- Li2Ta4Nb5Ga4Ni5 (P4/mmm): ML-r2SCAN meta-GGA ρ_0λ product 21.5 ×10⁻¹⁶ Ω m²
- Y5Mg4Hg2B2Pd8 (Amm2): ML-r2SCAN meta-GGA ε_2^inter(0.5 eV) 91
- LaAg8Ti4 (I4/mmm): ML-r2SCAN meta-GGA real part ε_1 of the complex permittivity for 633 nm light -4.7
- Sr2Ti3Se4S4 (I4cm): ML-r2SCAN+rVV10 energy separation ΔE to the next valence band 0.056 eV
- Rb4Al2O5 (C2/c): ML-HSE06 hybrid DFT refr. index 1.603
- Ra4GeAs (P4/mmm): ML-r2SCAN meta-GGA ε_2^inter(3 eV) 9.4
- amorphous P82Y15Ni3 oxide: ML-r2SCAN+rVV10 (remark: a learned potential made the glass) ⟨CN_cation⟩ 4.45
- Pt6PdGe (Pm-3): ML-r2SCAN meta-GGA ε_2^inter(0.5 eV) 119